Rough figures, taken from calculations and perturbed at random

Within approximate HSE06, an interstitial Li atom as a nearest neighbour of a single Al atom replacing Hf in monoclinic HfO2 (P21/c) is found to have a +1/0 level relative to the VBM of 0.96 eV.
Within approximate HSE06, B replacing a C atom next to B in place of one C atom in 3C-SiC (F-43m) is found to have a +1/0 level, VBM-referenced of 0.18 eV.